Estimates, from a fitted model

Columns: ML-estimated formation enthalpy [eV/atom]; ML-estimated melting temperature [K]; ML-estimated rigidity [GPa]; ML-estimated volume modulus [GPa]
Mn3B2(GeO4)3 (space group Ia-3d) = -2.23, 1527, 70, 151
Yb3Tl = -0.34, 1129, 16.1, 28.4
La10Zr2S19 = -2.36, 1892, 35.2, 75
AlCoO3 = -2.36, 1918, 140, 237
AlCr2I3Cl6 = -1.22, 612, 8.4, 14.6
Na4MgO3 = -1.86, 1350, 30.9, 57
Y3La5O12 = -3.81, 2469, 54, 129
GaSeCl7 = -0.83, 349, 5.2, 8.9
CeMn4Nb8 (space group I4/mmm) = -0.07, 1803, 56, 163
CuH6SeO7 = -0.96, 557, 16.9, 32.4
Na2CuO2 = -1.35, 1250, 32.1, 64
Na4TiO4 = -2.38, 1283, 28.0, 57
FeCu2PbSe4 = -0.32, 882, 17.7, 54
I2S2O (space group P21/c) = -0.36, 448, 6.7, 12.0
LiCs3W2O8 (space group P-3m1) = -2.36, 1108, 12.1, 24.5
Na3RhI6 = -0.95, 689, 6.3, 14.8
Eu7Mn3 = -0.05, 893, 11.7, 18.2
ScBr3 = -1.99, 1009, 10.0, 15.5
TlIO2 = -0.58, 766, 12.5, 32.3
MgH2SeF2 = -1.89, 716, 20.6, 36.1
Ta3Ru5 = -0.31, 2370, 94, 266
BaNi = -0.05, 1007, 11.7, 29.2
ZrN2 = -1.27, 2386, 174, 285
Cs3YH6 = -0.41, 833, 9.5, 13.2